Estimated by a model fitted to DFT

Rh(001) on Nb2C(01−12) (anti-CdI2 structure) was studied in ML-estimated r2SCAN+rVV10 (remark: this method has passed no lab check, and failed one on pairs that react), where its work of separation equals 4.66 J/m².
Within ML-estimated r2SCAN+rVV10, Pm-3m LuMg(110) on Pnma BaCu2S2(001) (remark: this method failed a lab check: work of separation) is found to have a work of separation of 2.78 J/m².
Within ML-estimated r2SCAN+rVV10, hexagonal Na3As(10-10) grown on rhombohedral Ga2O3(0001) is found to have a work of separation of 2 J/m².
Within ML-estimated r2SCAN+rVV10, Fm-3m Pd(100) on Fm-3m RbI(100) (remark: this method failed a lab check: work of separation) is found to have a work of separation of 0.74 J/m².
Within ML-estimated r2SCAN+rVV10, cubic Mo3Ge(110) grown on hexagonal La(0001) is found to have a work of separation of 3.29 J/m².
hexagonal MoP(10-11) grown on tetragonal TaRu(111) was studied in ML-estimated r2SCAN+rVV10, where its work of separation equals 4.26 J/m².
cubic Nb(110) grown on tetragonal Gd2BiO2(001) was studied in ML-estimated r2SCAN+rVV10, where its work of separation equals 2.86 J/m².
cubic Rb2O(111) grown on orthorhombic In4Se3(010) was studied in ML-estimated r2SCAN+rVV10, where its work of separation equals 0.29 J/m².
tetragonal Ni3P(110) grown on cubic ErSb(100) was studied in ML-estimated r2SCAN+rVV10, where its work of separation equals 1.87 J/m².
Within ML-estimated r2SCAN+rVV10, cubic TaIr3(111) grown on cubic YIr2(111) is found to have a work of separation of 4.53 J/m².
Within ML-estimated r2SCAN+rVV10, hexagonal WC(10-10) grown on cubic Cu3NbSe4(100) (remark: this method failed a lab check: work of separation) is found to have a work of separation of 1.08 J/m².
orthorhombic Pd3S(001) grown on cubic LaRh2(110) was studied in ML-estimated r2SCAN+rVV10, where its work of separation equals 3.72 J/m².